Machine-learning estimates (not simulated directly).

Q: What does ML-hybrid DFT (HSE06) give for MgRuSe4 [Pna21]?
A: The crystallographic density D_x is 6.00 g/cm^3.

Q: What does ML-DFT (r2SCAN) give for PbHf₂Si₂OF [#160]?
A: The crystallographic density D_x is 8.72 g/cm^3.

Task: estimate the ML-DFT (r2SCAN) result for Rh₄TiMg₃ [#166].
Answer: crystallographic density D_x 7.60 g/cm^3

Q: What does ML-DFT (r2SCAN) give for V₇BiO₁₉ [#188]?
A: The crystallographic density D_x is 3.37 g/cm^3.

Q: What does ML-DFT (r2SCAN) give for SnGaCo [#12]?
A: The crystallographic density D_x is 8.14 g/cm^3.

Q: What does ML-DFT (r2SCAN) give for Zr₈Se₁₁ [#63]?
A: The crystallographic density D_x is 6.12 g/cm^3.

Q: What does ML-DFT (r2SCAN) give for PtLu₂Si₃ [#166]?
A: The crystallographic density D_x is 9.7 g/cm^3.

Task: estimate the ML-DFT (r2SCAN) result for BiBa₂O₄ [#139].
Answer: crystallographic density D_x 7.11 g/cm^3